Surrogate-model predictions

estimated hybrid DFT (HSE06) predicts that the Li interstitial next to a Si substitutional on Zn in zincblende zinc monoselenide [F4̄3m] has a binding energy E_b ((Si(Zn)–Liᵢ)⁺ formed from Si(Zn)⁰ + Liᵢ⁺, positive if bound) of 0.36 eV. surrogate hybrid DFT (HSE06) predicts that Zn on Ge's site next to a vacancy of Ge in diamond-cubic Ge [Fd-3m] has a binding energy E_b (neutral defects, positive if bound) of 1.34 eV. ML-DFT (r2SCAN) predicts that Mn hopping between interstitial positions in orthorhombic disilicon dinitride oxide (3+ charge state) has a migration barrier of 0.56 eV. ML-hybrid DFT (HSE06) predicts that the Na interstitial next to a Cd substitutional on Al in alpha-aluminum(III) oxide [R3̄c] (remark: shallow levels aren't counted) has a (0/2−) charge transition level above the VBM of 7.77 eV. ML-estimated hybrid DFT (HSE06) gives a Cu substitutional on Zr next to a Be substitutional on Zr in monoclinic zirconium(IV) oxide [P2₁/c] (remark: shallow levels aren't counted) a (−/2−) charge transition level above the VBM of 1.81 eV. ML-estimated DFT (r2SCAN) predicts that Cr migration by the interstitial mechanism in Si [Fd-3m] (diamond-cubic, charge +1) has a migration barrier of 0.8 eV. ML-predicted hybrid DFT (HSE06) gives a Be self-interstitial next to a Cd substitutional on Be in wurtzite beryllium monoxide [P6₃mc] a binding energy E_b ((Cd(Be)–Beᵢ)⁰ formed from Cd(Be)⁰ + Beᵢ⁰, positive if bound) of 1.66 eV. ML-predicted hybrid DFT (HSE06) predicts that a Sn substitutional on Ge next to a Se substitutional on Ge in zincblende Si₀.₅Ge₀.₅ [F4̄3m] (ordered alloy) has a binding energy E_b ((Se(Ge)–Sn(Ge))⁺ formed from Se(Ge)⁺ + Sn(Ge)⁰, positive if bound) of 0.07 eV. ML-estimated hybrid DFT (HSE06) gives Si on O's site next to interstitial Ni in monoclinic HfO2 [P21/c] (remark: shallow levels aren't counted) a (2+/+) charge transition level above the VBM of 2.76 eV. ML-estimated DFT (r2SCAN) gives Ta hopping between interstitial positions in bulk 2H-tungsten(IV) sulfide (1+ charge state) a migration barrier of 1.47 eV. estimated hybrid DFT (HSE06) predicts that the Co interstitial next to a Ge substitutional on Ga in β-gallium sesquioxide [C2/m] (remark: shallow levels aren't counted) has a (3+/2+) charge transition level above the VBM of 2.09 eV. surrogate hybrid DFT (HSE06) gives a vacancy on the N sublattice next to a Si substitutional on N in alpha-gallium mononitride (remark: shallow levels aren't counted) a (0/−) charge transition level above the VBM of 3.19 eV. ML-predicted hybrid DFT (HSE06) gives the F interstitial next to a Sn substitutional on B in hexagonal boron nitride a binding energy E_b ((Sn(B)–Fᵢ)⁻ formed from Sn(B)⁰ + Fᵢ⁻, positive if bound) of 1.14 eV. ML-predicted DFT (r2SCAN) predicts that Ca hopping between interstitial positions in cuprite red copper oxide (2+ charge state) has a migration barrier of 0.55 eV. ML-predicted hybrid DFT (HSE06) predicts that the Na interstitial next to substitutional B in cubic diamond (carbon) has a binding energy E_b ((B(C)–Naᵢ)⁰ formed from B(C)⁻ + Naᵢ⁺, positive if bound) of 1.25 eV. ML-DFT (r2SCAN) predicts that Ni migration by the interstitial mechanism in TiO2 [I41/amd] (anatase, charge +4) has a migration barrier of 1.13 eV. surrogate hybrid DFT (HSE06) predicts that the vanadium interstitial next to a Ga substitutional on Si in α-quartz silicon(IV) oxide [P3₂21] has a binding energy E_b ((Ga(Si)–vanadiumᵢ)⁻ formed from Ga(Si)⁻ + vanadiumᵢ⁰, positive if bound) of 0.49 eV. estimated hybrid DFT (HSE06) predicts that In on Hf's site next to In on Hf's site in HfSiO4 [I41/amd] has a binding energy E_b ((In(Hf)–In(Hf))⁺ formed from In(Hf)⁰ + In(Hf)⁺, positive if bound) of 0.44 eV. ML-predicted hybrid DFT (HSE06) predicts that a F substitutional on As next to a F substitutional on As in cubic boron monoarsenide has a binding energy E_b ((F(As)–F(As))²⁻ formed from F(As)⁻ + F(As)⁻, positive if bound) of 1.42 eV. surrogate hybrid DFT (HSE06) gives a Zr substitutional on La next to an In substitutional on La in hexagonal lanthanum sesquioxide a binding energy E_b ((In(La)–Zr(La))³⁻ formed from In(La)²⁻ + Zr(La)⁻, positive if bound) of 0.2 eV. surrogate DFT (r2SCAN) predicts that Sn migration by the vacancy mechanism in ZnS [F-43m] (zinc-blende, on Zn's site, paired with a vacancy of Zn, charge -2) has a migration barrier of 1.59 eV. ML-estimated hybrid DFT (HSE06) predicts that the Cu interstitial next to the C interstitial in ordered Hf₀.₅Zr₀.₅O₂ [Pc] (ordered alloy) has a binding energy E_b (neutral defects, positive if bound) of 2.1 eV. estimated DFT (r2SCAN) predicts that Hf hopping between interstitial positions in orthorhombic yttrium(III) fluoride (4+ charge state) has a migration barrier of 2.31 eV. ML-predicted hybrid DFT (HSE06) gives a N substitutional on O next to a Fe substitutional on Mg in magnesium monoxide [Fm3̄m] a binding energy E_b ((Fe(Mg)–N(O))³⁺ formed from Fe(Mg)²⁺ + N(O)⁺, positive if bound) of -0.32 eV.